Approximate values from a learned model for materials that may not exist.

Calculations on Im-3m V(100) on I-42m Ag2BaGeS4(100) with ML-r²SCAN+rVV10 (remark: this method failed a lab check) yield an interfacial work of separation of 2.72 J m-2.

Calculations on MgB2 on O-terminated diamond(001) with ML-r²SCAN with HSE06 band edges (remark: this method failed a lab check) yield an electron barrier height of 3.75 eV.

Calculations on CuCr2ZnO8 (#141) with ML-HSE06 (remark: without LO-TO splitting) yield a highest-frequency Γ mode without LO–TO splitting of 1027 cm^-1.

Calculations on P4/ncc Sr3SiO5(101) on P3221 SiO2(10-11), fit 3 with ML-r²SCAN+rVV10 with HSE06 band edges yield a valence-band edge of Sr3SiO5 above that of SiO2 of 2.94 eV.

With ML-HSE06, we obtain for a (110)-oriented surface of MgHgTe2 (#115) (from the bulk band edges) a VBM depth below vacuum of 5.79 eV.

With ML-r²SCAN, we obtain for VMoPd3 (C2/m) an estimated band gap Eg of 0.00 eV.

Calculations on gadolinium diffusing interstitially in Sc5Gd3O12 (#230) (ion charge: 3, path: the easiest) with ML-HSE06 on a learned potential's paths yield a migration energy barrier of 1.79 eV.

With ML-r²SCAN, we obtain for a neutral Mg vacancy in Mg2TiON2 (P-3m1) (Mg-rich) an E_f of 4.92 eV.

With ML-r²SCAN+rVV10, we obtain for single-layer h-BN on an Ag(111) electrode a work of adhesion W_adh for rigid separation of 0.41 J m-2.

Calculations on amorphous Na72Al28 oxide with ML-r²SCAN with HSE06's shift (remark: a learned potential made the glass; this method failed a lab check) yield an estimated optical gap E_opt from Tauc extrapolation of 3.84 eV.

Calculations on Ga(010) on BaSO4(001) (baryte structure) with ML-r²SCAN+rVV10 with HSE06 band edges yield an electron barrier height of 4.17 eV.

Calculations on Pt(111) on a CaO(001) substrate with ML-r²SCAN+rVV10 with HSE06 band edges yield an electron barrier height of 3.37 eV.

With ML-r²SCAN+rVV10, we obtain for the (3-1-24) surface of LaYAg2Ge2Te6 (R-3) a VBM depth below vacuum of 5.02 eV.

With ML-r²SCAN+rVV10, we obtain for CaMoO4(001) (I4_1/a) covered by Ni2Si(001) (Pnma) (remark: this method failed a lab check) an interfacial work of separation of 1.01 J m-2.

Calculations on a V3Pd/Si(001) Schottky junction, with Te segregated at the interface with ML-r²SCAN with HSE06 band edges (remark: this method failed a lab check) yield an electron barrier height of 0.39 eV.

With ML-HSE06, we obtain for TlNp2RbI12 (#5) an estimated band gap Eg of 1.33 eV.

Calculations on SrGaFeBiAs4 (P3m1) with ML-r²SCAN yield a G-modulus of 24.4 GPa.

With ML-r²SCAN with HSE06 band edges, we obtain for a Ti2Ga/BAs(001) Schottky junction (remark: this method failed a lab check) an electron barrier height of 1.02 eV.

With ML-r²SCAN+rVV10, we obtain for USrTl2S4 (#10) a mh of 1.91 m0.

With ML-r²SCAN+rVV10, we obtain for PdK2Br5 (#63) a free-carrier plasma frequency of 2.11 eV.

Calculations on interstitial Pb in PbAl2S4 (I422) with ML-r²SCAN+rVV10 with HSE06 band edges (remark: further charges may be stable) yield a (+1/0) CTL above the VBM of 2.49 eV.

With ML-r²SCAN+rVV10, we obtain for Sn2GaNb (#122) an estimated band gap Eg of 0.00 eV.

Calculations on K(110) on Ta2O5(110) (B-type pentoxide structure) with ML-r²SCAN+rVV10 with HSE06 band edges yield an electron barrier height of 0.61 eV.

With ML-r²SCAN+rVV10, we obtain for C4H58Si38 glass (mass density 1.973 g cm⁻³) (remark: a learned potential made the glass) a Young's modulus of 63 GPa.

With ML-r²SCAN with HSE06 band edges, we obtain for a Ni3Sb/Ge(111) Schottky junction (remark: this method failed a lab check) an electron barrier height of 0.62 eV.

Calculations on Fm-3m CdO(100) on Pm-3m Mg3NF3(100) with ML-r²SCAN+rVV10 with HSE06 band edges yield a valence-band edge of CdO above that of Mg3NF3 of 0.09 eV.

Calculations on the (0001) surface of KTlO2 (R-3m) (from the bulk band edges) with ML-HSE06 yield a VBM depth below vacuum of 2.42 eV.

Calculations on RbFeBi (P4/nmm) with ML-r²SCAN+rVV10 yield a G-modulus of 11.2 GPa.

Calculations on amorphous Zr51Nb32Hf17 oxide with ML-r²SCAN (remark: a learned potential made the glass) yield a static dielectric constant ε0 of 22.8.

Calculations on a (0001)-oriented surface of yttrium(III) oxide (Y2O3) (#164) with ML-r²SCAN yield a surface energy per unit area of 0.93 J m-2.

With ML-HSE06 with spin–orbit coupling, we obtain for InN0.75Sb0.25/In0.125Al0.875As0.9375P0.0625 on InAs0.75Sb0.25(001) (remark: this method failed a lab check) a valence-band edge of InN0.75Sb0.25 above that of In0.125Al0.875As0.9375P0.0625 of 0.22 eV.

Calculations on V3Br7Cl (#8) with ML-r²SCAN+U+rVV10 yield a mh of 6.9 m0.